Every entry in this file is a machine-learned estimate of what the listed functional would return, not a calculated or measured result. Some random noise has been added.

System: the Ti_Be-Nbᵢ complex in wurtzite beryllium oxide; functional: surrogate HSE; binding energy (positive if they attract) (between neutral defects): 0.6 eV.
For reference, the surrogate r²SCAN+rVV10 relaxed separation work for the Pb(111)/Hf-terminated aluminium diboride-structured HfB₂(0001) interface with 11.8 B atoms per square nanometre (remark: this method has passed no lab check, and failed one on pairs that react) is 2.0 J/m^2.
Density functional theory with surrogate r²SCAN puts the relaxed film-substrate work of separation for the Cr(110)/rock salt-structured VN(110) stack with a sheet density of 4.2e14 P atoms per cm² between the layers (remark: not checked against measurements) at 1.95 J/m^2.
Surrogate HSE puts the binding energy of the complex (neutral pair from neutral constituents, positive if bound) for the complex formed by Zn at an interstitial site and Mn at the Ge position (Zn_i–Mn_Ge) in zincblende SiGe (modeled as an ordered alloy) at 2.0 eV.
